{"formula": "a-In–As–Se (11 at.% In, 19 at.% As and 70 at.% Se)", "xc": "ML-r2SCAN+rVV10", "remark": "a learned potential made the glass", "energy of formation [eV/atom]": -0.14}
{"formula": "a-Si-Mg-O-N (cation ratio Si:Mg = 89:11, N/(N+O) = 0.68)", "xc": "ML-r2SCAN+rVV10", "remark": "a learned potential made the glass", "energy of formation [eV/atom]": -1.62}